Machine-learning estimates for real and hypothetical materials:

crystal	space group	theory	remark	result
K2LaTeP	P-3	ML-HSE06	-	predicted band gap 2.09 eV
BiOCl monolayer in contact with Ru(10-11)	-	ML-r2SCAN+rVV10 with HSE06 band edges	this method failed a lab check	E_c − E_F at the interface -0.31 eV